Task: estimate the ML-r²SCAN+rVV10 result for Ca3In11Sb9P2 [Pmm2].
Answer: bulk modulus B 44.7 GPa